To the reader: each result here is what a machine-learned model estimates the named functional would give, not a calculation or measurement. Some random noise has been added.

The surrogate HSE06 hybrid DFT result for the association energy (neutral pair from neutral constituents, energy released on pairing) of an Al–Ti defect pair (Al(i)–Ti(Ge)) in α-quartz germanium oxide is 1.2 eV.
The entry for one sulfur atom in an interstitial position in the interfacial region of TiB (relaxed from COD 9008946)/Si(110) (remark: an idealized interface) records the surrogate r2SCAN meta-GGA segregation energy as about -2.4 eV.
Entry for Ti(0001) bonded to ScN(001) with hydrogen at a dose of 1.3e15 cm^-2 in between (remark: not checked against measurements): surrogate r2SCAN meta-GGA relaxed interfacial work of separation = 2.3 J/m2.
For the As–Cr complex (As(P)–Cr(i)) in zinc-blende InP, the binding energy (positive if they attract) (between neutral defects) expected from surrogate HSE06 hybrid DFT is 0.60 eV.
Modelling an interface holding 2.00 ML of carbon between Bi(0001) and NiSi(011) (remark: this method has passed no lab check, and failed one on pairs that react) with surrogate r2SCAN+rVV10, one finds that the work of separation (relaxed, with the impurity staying on whichever surface gives the lower energy) is 0.58 J/m2.
The binding energy (energy cost of separating the pair) for neutral pair from neutral constituents for the zinc interstitial complexed with a vacancy on the carbon sublattice in zinc-blende SiC, according to surrogate HSE06 hybrid DFT, is 3.98 eV.
The value we adopt for the surrogate r2SCAN meta-GGA interfacial segregation energy (energy at the preferred interface site, taking the semiconductor interior as zero) of an interface between a-Hf₀.₇Al₀.₃O₁.₅₉N₀.₁₈ and SiGe(001) containing one cobalt atom in an interstitial position (remark: an idealized interface; a learned potential made the glass) is -0.3 eV.
The table lists the surrogate HSE06 hybrid DFT Eb (positive means attraction) for neutral defects for P at the O position paired with interstitial Zr in θ-aluminum oxide (C2/m, #12) as 5.2 eV.
Within surrogate HSE06 hybrid DFT, the association energy for neutral pair from neutral constituents (positive = bound) for the copper–tantalum complex (Cu_i–Ta_i) in AlAs comes to 0.7 eV.
With the surrogate r2SCAN meta-GGA functional, the relaxed interfacial work of separation for Ni(001) on N-terminated ε-TaN-structured TaN(112̄1) with an amount of chlorine equivalent to 0.76 ML trapped beneath the film (remark: not checked against measurements) works out to 2.1 J/m2.
With the surrogate HSE06 hybrid DFT functional, the defect-pair binding energy for lanthanum at a site normally held by Mo paired with substitutional arsenic on the Mo site at nearest-neighbour distance in MoS₂ monolayer (remark: all defects neutral) works out to about 1.3 eV.
With exchange and correlation described by surrogate HSE06 hybrid DFT, the complex binding energy (neutral pair from neutral constituents, positive if bound) for the cadmium-boron pair (CdGe–BGe) in diamond-cubic Ge (Fd-3m) is 0.2 eV.
Result for an extra carbon atom between lattice sites attached to the P3V cluster in Si, surrogate HSE06 hybrid DFT level, trap binding energy (last interstitial only, all species neutral, positive if trapped): about 2.4 eV.
Q: What is the surrogate HSE06 hybrid DFT binding energy Eb for neutral pair from neutral constituents (> 0 is attractive) for a complex of Al-site Bi and Al-site Ba in alpha-Al2O3? A: 5.4 eV.
If you need the binding energy of the complex (neutral pair from neutral constituents, energy released on pairing) for a defect pair of an yttrium substitutional on zirconium and boron at an interstitial site in monoclinic zirconia (P2$_1$/c), surrogate HSE06 hybrid DFT gives 5.09 eV.
For the film-substrate work of separation (including relaxation, with the impurity remaining on the surface where it is more stable) for TiAl(101) on baddeleyite-structured HfO₂(1̄11) with 9.9e14 atoms/cm² of boron where the two meet (remark: not checked against measurements), the surrogate r2SCAN meta-GGA value is 1.0 J/m2.
With surrogate HSE06 hybrid DFT, the binding energy (energy released on pairing) for neutral defects for interstitial Nb next to interstitial Ti in rutile GeO2 (P42/mnm) is about 0.8 eV.
